Machine-learning estimates, not calculations

We ran estimated r2SCAN+rVV10 on Fe(110) on LaScO3(001) (orthorhombic perovskite structure) (remark: this method failed a lab check: a work of adhesion's change between two substrates) and found that its W_sep is 1.7 J m-2. We ran estimated r2SCAN+rVV10 on a film of P6_3/mmc Tc(0001) on Pnma SrZrO3(001) (remark: this method failed a lab check: work of separation) and found that its W_sep is 1.8 J m-2. When a film of I-42d ZnCN2(100) on Pnma BaCO3(100) is calculated with estimated r2SCAN+rVV10, the W_sep is 0.8 J m-2. When P-6m2 WC(10-10) on Pnma ZrGe(001) is calculated with estimated r2SCAN+rVV10, the W_sep is 2.9 J m-2. When a film of Pnma Nb2C(100) on Fm-3m TiC(100) is calculated with estimated r2SCAN+rVV10, the W_sep is 3.2 J m-2. We ran estimated r2SCAN+rVV10 on a Sr(111) coating on GaN(10−10) (remark: this method failed its lab check) and found that its W_sep is 1.7 J m-2. We ran estimated r2SCAN+rVV10 on a film of P2_1/m TaSe3(10-1) on Fm-3m Co2MnSn(111) and found that its W_sep is 1.8 J m-2. We ran estimated r2SCAN+rVV10 on Fm-3m CeO2(111) on Fd-3m Si(100) and found that its W_sep is 1.8 J m-2. We ran estimated r2SCAN+rVV10 on Cmcm CaAg(010) on P-6m2 WC(10-10) and found that its W_sep is 2.3 J m-2. We ran estimated r2SCAN+rVV10 on a film of P6/mmm NbB2(10-11) on P-3m1 SnS2(0001) (remark: this method failed a lab check: work of separation) and found that its W_sep is 0.9 J m-2. When P-6m2 NbN(10-10) on P-3m1 Pr2O2S(0001) is calculated with estimated r2SCAN+rVV10 (remark: this method failed a lab check: work of separation), the W_sep is 1 J m-2. When C2/c LaNbO4(110) on Fm-3m Na2O(111) is calculated with estimated r2SCAN+rVV10, the W_sep is 1.1 J m-2. We ran estimated r2SCAN+rVV10 on a film of Fd-3m PrPt2(110) on Fddd Sc2Se3(001) (remark: this method failed a lab check: work of separation) and found that its W_sep is 1.6 J m-2. When a film of P6/mmm LaZn5(10-10) on Fm-3m GdSb(100) is calculated with estimated r2SCAN+rVV10, the W_sep is 1.6 J m-2. We ran estimated r2SCAN+rVV10 on a film of P2_12_12_1 GeF2(101) on P-42_1m BaTe3(100) and found that its W_sep is 0.2 J m-2. We ran estimated r2SCAN+rVV10 on a film of I4/m Zr5Te4(100) on P6_3/mmc TiSe(10-10) and found that its W_sep is 0.4 J m-2. We ran estimated r2SCAN+rVV10 on a film of I4_1md NbAs(001) on I-42d CuPN2(110) (remark: this method failed a lab check: work of separation) and found that its W_sep is 3.5 J m-2. We ran estimated r2SCAN+rVV10 on a film of Pnma LaGaO3(001) on P6_3mc GaN(11-20) and found that its W_sep is 1.6 J m-2. When a film of P4/mmm TaRu(110) on P4_2/mnm ZnSb2O6(100) is calculated with estimated r2SCAN+rVV10 (remark: this method failed a lab check: work of separation), the W_sep is 4 J m-2. We ran estimated r2SCAN+rVV10 on R-3m CdCl2(0001) on F-43m GaN(110) and found that its W_sep is 0.3 J m-2. We ran estimated r2SCAN+rVV10 on a film of Fm-3m Pd(100) on P6_3/mmc Mo2GaC(0001) and found that its W_sep is 5.3 J m-2. We ran estimated r2SCAN+rVV10 on a film of C2/m NbSb2(001) on P6/mmm ZrB2(10-11) and found that its W_sep is 2.9 J m-2. We ran estimated r2SCAN+rVV10 on an Al3Sc(111) coating on Mo5Si3(101) (remark: this method has passed no lab check, and failed one on pairs that react) and found that its W_sep is 3.4 J m-2. When a film of P6_3/mmc Ti2AlC(0001) on R-3c Ga2O3(01-12) is calculated with estimated r2SCAN+rVV10 (remark: this method failed a lab check: work of separation), the W_sep is 4.2 J m-2. When Mo(110) on Na2O(110) (antifluorite structure) is calculated with estimated r2SCAN+rVV10 (remark: this method failed a lab check: a work of adhesion's change between two substrates), the W_sep is 1.5 J m-2. When a film of I4_1/amd YSi2(101) on P-3m1 Ni2In3(0001) is calculated with estimated r2SCAN+rVV10, the W_sep is 2.2 J m-2. We ran estimated r2SCAN+rVV10 on a film of P4_2/mnm TaO2(100) on Pm-3m ScPd3(111) and found that its W_sep is 2.1 J m-2. When Cmcm CaTi2O4(010) on P6/mmm LaZn5(11-21) is calculated with estimated r2SCAN+rVV10, the W_sep is 1.7 J m-2. When a TiN(001) coating on PbWO4(101) is calculated with estimated r2SCAN+rVV10 (remark: this method failed a lab check: a work of adhesion's change between two substrates), the W_sep is 1 J m-2. We ran estimated r2SCAN+rVV10 on a film of I4/mcm CsN3(110) on P3_121 Te(10-10) and found that its W_sep is 0.2 J m-2. We ran estimated r2SCAN+rVV10 on P63/mmc C(0001) on Pm-3n W(110) and found that its W_sep is 1.1 J m-2. When a film of I-42d AgInS2(110) on P-4m2 AlGaAs2(100) [zincblende (110)] is calculated with estimated r2SCAN+rVV10, the W_sep is 1.6 J m-2.